This document contains no calculations or measurements, only machine-learned estimates of what each named method would give. Some random noise has been added.

Evaluating the binding energy for neutral pair from neutral constituents (positive if bound) for a defect pair of a Ni interstitial and P substituting for Si in zincblende Si₀.₅Ge₀.₅ (atomically ordered alloy) with estimated HSE06 hybrid DFT gives 1.1 eV.
Using estimated HSE06 hybrid DFT, we find that the E$_{b}$ for neutral pair from neutral constituents (> 0 is attractive) for vanadium in an interstitial position next to a Ru atom occupying a Si lattice site in zinc-blende Si$_{0.5}$Ge$_{0.5}$ (F$\bar{4}$3m, #216, modeled as an ordered alloy) is 1.50 eV.
For a Nb–Pd defect pair (Nb_Si–Pdᵢ) in zinc-blende SiGe (an ordered alloy), we find the estimated HSE06 hybrid DFT binding energy (positive if they attract) (between neutral defects) to be 1.1 eV.
In this work, the E$_b$ for neutral defects (positive means attraction) for the La$_{\mathrm{Hf}}$–Au$_{\mathrm{i}}$ center in ferroelectric orthorhombic HfO$_2$ at the estimated HSE06 hybrid DFT level is 1.63 eV.
Result for a vacancy of La next to Li on La's site in hexagonal La2O3 (P-3m1), estimated HSE06 hybrid DFT level, E_b (> 0 is attractive) for neutral pair from neutral constituents: -1.0 eV.
In the estimated r2SCAN+rVV10 description of Cu (111) on Ni2Si (210) (Co2Si type) with 3.2 atoms/nm² of H between them (remark: this method has passed no lab check, and failed one on pairs that react), the relaxed separation work is 3.08 J/m^2.
Within estimated HSE06 hybrid DFT, the binding energy of the complex (isolated defects minus complex) for neutral pair from neutral constituents for hafnium substituting for gallium adjacent to chlorine substituting for phosphorus in zinc-blende gallium monophosphide (F-43m) comes to 0.49 eV.
Entry for Os (0001) deposited over 6.6 atoms/nm² of N on ZrO2-terminated BaZrO3 (001) (cubic perovskite type) (remark: not checked against measurements): estimated r2SCAN meta-GGA relaxed work of separation = 0.4 J/m^2.
Q: What is the estimated r2SCAN meta-GGA relaxed work of separation for the Cu (001)/NiSi (011) (MnP type) junction incorporating F impurities at 5.3e14 cm⁻² (remark: not checked against measurements)? A: 0.5 J/m^2.
For a system consisting of a complex of Zn on the Ge site and Pt on the Si site in zinc-blende SiGe (ordered mixed crystal), the estimated HSE06 hybrid DFT pairing energy (neutral pair from neutral constituents, positive if bound) is 0.7 eV.
